Estimates, from a fitted model

For each compound: ML-estimated fundamental band gap [eV]; ML-estimated formation enthalpy [eV/atom]; ML-estimated elastic modulus [gigapascals]
S0.95Te0.05 | 2.40 -0.01 17
RbTe4 | 0.78 -0.36 22
K5.2Rb0.8Ti2O7 | 4.46 -2.5 43
K0.5Rb0.5TeI3 | 1.47 -0.75 15
KFe(WO4)2 [P2/c] | 2.31 -2.1 74
Ca3Ta2Zn0.95Co0.05O9 | 4.07 -3.1 180
Pb2CuCl5.99F0.01 | 2.47 -1.1 26
Mg2Si0.005Sn0.495Ge0.49P0.01 [Fm-3m] | 0.47 -0.32 90
Na2Al2WS6 | 2.52 -1.2 35
Zn0.8S0.55Ga0.45P0.2 | 2.06 -0.66 90
Mg0.4As0.6 | 1.25 -0.46 79
K2AgI2.7F0.3 | 3.44 -1.3 20
AgGa(SO4)2 | 4.98 -1.5 78
Cs6ZnS4 | 3.07 -1.3 20
Hf0.94Gd0.06S3 [P21/m] | 1.97 -1.5 64
K3Sm(PO4)2 | 7.24 -2.9 73
Lu3Cl0.25Br0.75O4 | 5.75 -3.6 140
Ca4Ta2O9 | 4.81 -3.4 180
La0.7Ti1.3O2.28N0.66 | 0.84 -3.0 210
CsHgBiS3 | 1.93 -0.64 30
Ge3H10AsI | 4.37 0.00 15
Mg3SbP | 0.89 -0.66 64
Cu0.1K0.9GdS2 | 2.84 -2.1 63
Fe2B1.95La0.05O5 [P-1] | 3.47 -2.2 120
CsMn0.01Cu1.99Cl3 | 4.19 -1.3 20
BiCs3Nb2Se11 | 1.26 -0.8 24
LaLiSnS4 | 2.53 -1.5 54
In1.8Cu0.07S2.93 | 2.01 -0.72 57
BaCu2EuSe4 | 1.31 -1.3 58
BaLi0.25Ag0.75B3S6 | 2.88 -0.9 33
MnTe2BrO5 | 2.98 -1.3 56
Si0.9Ge0.1C | 2.86 -0.33 430